Estimates, from a fitted model

compound | ML-estimated elastic constant C44 [GPa]
iron titanium oxide (Fe₀.₇Ti₂.₃O₄) = 77
I₃N = 6.1
zirconium hafnium oxide (Zr₀.₉₃Hf₀.₀₇O₂) = 90
La₂₁C₁₂Os₈Bi₇ (space group Fm3̄m, no. 225) = 29
SrH₃Br₅ = 7.5
intermetallic Mn₀.₉₅Zr₀.₀₅ = 100
Na7Zr6F31 (space group R-3) = 18
iron nickel fluoride (FeNi₃F₈) = 45
intermetallic Ta₀.₁₆W₀.₈₄ = 140
strontium cobalt indium oxide (Sr₃Co₃In₄O₁₂) = 61
hafnium antimonide (Hf₂.₆Sb₁.₄) (space group Pm3̄n, no. 223) = 39
molybdenum arsenide (Mo₅As₇) = 100
intermetallic Tm₀.₉Hf₀.₁ = 33
nickel bromide (NiBr) = 10
NdB12 = 210
nickel silicide (Ni₅Si₂) = 69
cesium rubidium yttrium fluoride (Cs₂Rb₃Y₃F₁₄) = 12
HoNi2GeB2 = 72
intermetallic Ta₀.₂W₀.₈ (space group Im3̄m, no. 229) = 140
BaTb2SeO5 = 44
TeBr2 = 10
yttrium hafnium oxide (Y₀.₂Hf₀.₈O₁.₉₀₉) = 79
intermetallic Ti₀.₇₈V₀.₂₂ = 42
intermetallic YZr = 31
barium magnesium selenide (Ba₀.₉₈Mg₀.₀₂Se) = 16
cadmium bromide (CdBr) = 8
Mo₃Sb₄.₁₃Te₂.₈₇ = 69
SrMnO2 = 57
Au₂CHoNi₂ = 42
K₂Ca₃Si₂Br₂O₁₃ = 28